Surrogate-model predictions

Compound; System; Theory; Binding energy (positive if they attract) (Ga_N(+2) + Ga_i(+3) → Ga_N–Ga_i(+5)) [eV]
wurtzite GaN; Ga_N-Ga_i pair; ML-estimated HSE06; -0.91